Estimated by a model fitted to DFT

formula & space group & case & method & result \\
\hline
sapphire (Al2O3) & - & Ge_Al substitutional defect adjacent to Ni at an interstitial site & surrogate HSE06 & charge-conserving binding energy for Ge_Al(-3) + Ni_i(0) → Ge_Al–Ni_i(-3) 1.62 eV \\
InGaZnO4 & P2/m & Be substituting for Zn in the first coordination shell of one Zr atom in place of a host In atom, an ordered alloy & ML-HSE06 & binding energy (positive if they attract) (Be_Zn(0) + Zr_In(+1) → Be_Zn–Zr_In(+1)) 0.08 eV \\
diamond cubic Si & Fd-3m & Cu_i interstitial beside platinum in place of one silicon atom & ML-predicted HSE06 & association energy for Pt_Si(-1) + Cu_i(+1) → Pt_Si–Cu_i(0) 0.85 eV \\
diamond-cubic Ge & - & N atom at an interstitial site beside an As atom occupying a Ge site & estimated HSE06 & binding energy (positive if they attract) (As_Ge(+1) + N_i(-1) → As_Ge–N_i(0)) 0.71 eV \\
beta-Si3N4 & P63/m & iron at a silicon site paired with an O_i interstitial & ML-predicted HSE06 & complex binding energy, Fe_Si(-1) + O_i(-1) → Fe_Si–O_i(-2) 0.27 eV \\
monoclinic ZrO2 & - & Ba occupying one Zr site adjacent to one Ge atom in place of a host Zr atom & ML-predicted HSE06 & binding energy (positive if they attract) (Ba_Zr(0) + Ge_Zr(0) → Ba_Zr–Ge_Zr(0)) 1.46 eV \\
wurtzite GaN & - & As substituting for Ga next to B at a Ga site & surrogate HSE06 & complex binding energy with E_F at mid-gap 0.21 eV \\
c-BAs & - & single Sr atom replacing B paired with Be occupying one B site at nearest-neighbour distance & estimated HSE06 & binding energy for Be_B(-1) + Sr_B(+1) + h⁺ → Be_B–Sr_B(+1) 0.79 eV \\